Surrogate-model predictions

1. rock-salt MgO, vacancy–silver defect pair (V_Mg–Ag_Mg): surrogate HSE06 (remark: shallow levels aren't counted) transition level above valence band (-1/-2) 1.6 eV
2. 4H-SiC in P63mc, B on Si's site next to Bi on C's site: surrogate HSE06 (remark: shallow levels aren't counted) transition level above valence band (+1/0) 0.76 eV
3. diamond cubic Si, cobalt–carbon defect pair (Co_i–C_i): surrogate HSE06 (remark: shallow levels aren't counted) transition level above valence band (0/-1) 0.87 eV
4. corundum (Al2O3), fluorine–nitrogen defect pair (F_i–N_O): ML-estimated HSE06 (remark: shallow levels aren't counted) transition level above valence band (+4/+3) 0.35 eV
5. monoclinic HfO2, iron–carbon defect pair (Fe_i–C_O): ML-estimated HSE06 (remark: shallow levels aren't counted) transition level above valence band (0/-1) 3.57 eV
6. wurtzite AlN in No. 186, vacancy–tin defect pair (V_N–Sn_Al): estimated HSE06 (remark: shallow levels aren't counted) transition level above valence band (-2/-3) 5.38 eV
7. monoclinic InGaZnO4 in No. 10, tantalum–lanthanum defect pair (Ta_Zn–La_Zn), chemically ordered alloy: ML-estimated HSE06 (remark: shallow levels aren't counted) transition level above valence band (+4/+3) 2.18 eV
8. HfZrO4 in Pc, As on Hf's site next to F on O's site, an ordered alloy: ML-estimated HSE06 (remark: shallow levels aren't counted) transition level above valence band (-2/-4) 5.17 eV
9. h-BN in P63/mmc, O on N's site next to Zr on B's site: ML-predicted HSE06 (remark: shallow levels aren't counted) transition level above valence band (-1/-2) 5.31 eV
10. α-quartz SiO2 in No. 154, beryllium–silver defect pair (Be_i–Ag_Si): ML-estimated HSE06 (remark: shallow levels aren't counted) transition level above valence band (0/-1) 3.76 eV
11. monoclinic ZrO2 in P21/c, Hf on Zr's site next to Re on Zr's site: ML-predicted HSE06 (remark: shallow levels aren't counted) transition level above valence band (0/-1) 4.75 eV